These calculated values have been blurred a little, so none is exact.

Within approximate HSE06 hybrid DFT, the partition energy (inside In0.5Ga0.5As less inside InP) for H_i at the In₀.₅Ga₀.₅As/InP(001) heterointerface (1.43×10¹⁴ cm⁻²) comes to about 0.01 eV.
The approximate r2SCAN+rVV10 with HSE06 band edges number for the valence offset (film less substrate) of P-3m1 CaCd2P2(0001) on I-42d AgGaTe2(110) is 0.00 eV.
Modelling In interstitial migration in yttrium oxide fluoride (R3̄m, rhombohedral, 1+ charge state) with approximate HSE06 hybrid DFT, one finds that the migration barrier (within the (0 0 1) plane) is 1.4 eV.
Checked the approximate HSE06+SOC electron barrier from the first layer into the second for the interface of InGaP (43.75% In) with Ge (substrate: GaAs(110)) (remark: this method failed a lab check: barrier for electrons) and got -0.2 eV.
For N interstitial migration in titanium(IV) oxide (I4₁/amd, anatase, 3+ charge state), approximate HSE06 hybrid DFT gives the migration barrier (in all three dimensions) as about 1.8 eV.
What does approximate r2SCAN with HSE06 band edges give for the hole barrier of the crystalline Nb₃VN₄/a-HfO₂ interface, with 4.5 interfacial O atoms per nm² (remark: a learned potential made the glass; doubtful)? about 3.24 eV.
Our approximate HSE06+SOC estimate of the electron barrier from the first layer into the second for the interface of CdSTe (6.25% Te) with HgZnSe (31.25% Hg) (substrate: InP(001)) is about -0.1 eV.
Question: For Ga on Si's site next to S on O's site in α-quartz SiO2 (P3221), what is the transition level above valence band (+1/0) in approximate r2SCAN meta-GGA? Answer: 1.29 eV.
The entry for the 2D heterostructure CH/WS₂ records the approximate r2SCAN+rVV10 with HSE06 band edges electron barrier from the lower sheet into the upper as about 2.5 eV.
Next is the interface of Al0.5Ga0.5As on GaAs(001), where approximate HSE06 hybrid DFT puts the conduction band offset (Al0.5Ga0.5As less GaAs) at 0.22 eV.
